Machine-learning estimates, not calculations

Formula	Symmetry	Case	Method	Remark	Result
3C-SiC	F-43m	B on Si's site next to Ge on Si's site	surrogate HSE06	-	pair binding energy (> 0 is attractive) for neutral pair from neutral constituents 0 eV
HfO2	Pca21	W on Hf's site next to Y on Hf's site	ML-predicted HSE06	shallow levels aren't counted	(0/-) thermodynamic transition level above the valence band edge 3.68 eV